Estimates from a network trained on simulations for possibly hypothetical materials (not calculations).

crystal	symmetry	functional	result
CuMnF6	R-3	ML-HSE06 hybrid DFT	volume 11.8 Å³ per atom
GaMgAgTe₃	#8	ML-r2SCAN+rVV10 and r2SCAN	largest thickness coupling k2 0.23 %